Estimated by a model fitted to DFT

According to ML-predicted r²SCAN+rVV10, the YZn(110)/ScPd$_{3}$(110) interface has a work of separation of 3.71 J m⁻².